Surrogate-model predictions

rhombohedral SrSn₂As₂(0001) deposited on hexagonal GaS(0001)
functional: surrogate r2SCAN+rVV10
remark: this method failed a lab check: work of separation
work of separation: 0.26 J/m²

Fdd2 Au2O3(010) on Fm-3m K2Se(111)
functional: surrogate r2SCAN+rVV10
work of separation: 1.01 J/m²

bcc K(100) deposited on orthorhombic MgGeN₂(010)
functional: surrogate r2SCAN+rVV10
remark: this method failed a lab check: work of separation
work of separation: 0.57 J/m²

zinc-blende ZnTe(110) deposited on rhombohedral NaHF₂(112̄0)
functional: surrogate r2SCAN+rVV10
work of separation: 0.35 J/m²

WC-type ZrTe(112̄0) deposited on fcc Rh(111)
functional: surrogate r2SCAN+rVV10
work of separation: 2.99 J/m²

B2 TbMg(110) deposited on orthorhombic Sb₂S₃(101)
functional: surrogate r2SCAN+rVV10
remark: this method failed a lab check: work of separation
work of separation: 2.34 J/m²

C2/m NbSb2(20-1) on P-62m NaO(10-10)
functional: surrogate r2SCAN+rVV10
remark: this method failed a lab check: work of separation
work of separation: 0.99 J/m²

Ce(001) on Nb-ended Nb2AlC(0001) (211 MAX structure)
functional: surrogate r2SCAN+rVV10
remark: this method has passed no lab check, and failed one on pairs that react
work of separation: 3.39 J/m²

orthorhombic TiSi(001) deposited on delafossite PtCoO₂(0001)
functional: surrogate r2SCAN+rVV10
work of separation: 5.83 J/m²

tetragonal Cr₅B₃(101) deposited on tetragonal LaCuOS(001)
functional: surrogate r2SCAN+rVV10
remark: this method failed a lab check: work of separation
work of separation: 2.81 J/m²

cubic ThN(100) deposited on cubic HfO₂(111)
functional: surrogate r2SCAN+rVV10
remark: this method failed a lab check: work of separation
work of separation: 1.52 J/m²

Ag(001) on Ni2Si(210) (Co2Si structure)
functional: surrogate r2SCAN+rVV10
remark: this method has passed no lab check, and failed one on pairs that react
work of separation: 2.39 J/m²